Surrogate-model predictions

Crystal	Functional	Remark	W_sep [J m-2]
cubic TaN(100) on top of ScPt(111)	ML-predicted r2SCAN+rVV10	-	2.1
HfH2(101) on top of Cu2ZnSnS4(100)	ML-predicted r2SCAN+rVV10	this method failed a lab check: work of separation	1.7
Th(100) on top of CuTe(001)	ML-predicted r2SCAN+rVV10	-	1.9
Ta3AlC2(0001) on top of MgS(100)	ML-predicted r2SCAN+rVV10	this method failed a lab check: work of separation	1.6
Mo(110) on top of LaCd(110)	ML-predicted r2SCAN+rVV10	-	2.9
Cr3C2(100) on top of ZnAl2Se4(100)	ML-predicted r2SCAN+rVV10	this method failed a lab check: work of separation	1.7
LaZn5(0001) on top of Ta2O5(100)	ML-predicted r2SCAN+rVV10	this method failed a lab check: work of separation	1.4
P63/mmc Be(0001) on P4/nmm LaCuOS(102)	ML-predicted r2SCAN+rVV10	this method failed a lab check: work of separation	1.4